Surrogate-model predictions

{"formula": "anatase TiO₂", "case": "pair made of a Na interstitial defect and a vanadium interstitial defect", "xc": "estimated hybrid DFT (HSE06)", "remark": "shallow levels aren't counted", "transition level above valence band (+3/+2) [eV]": 3.01}
{"formula": "Si-I", "case": "pair made of substitutional Ru and a Cr interstitial defect (Ru_{Si}–Crᵢ)", "xc": "estimated hybrid DFT (HSE06)", "remark": "shallow levels aren't counted", "transition level above valence band (+1/0) [eV]": 0.51}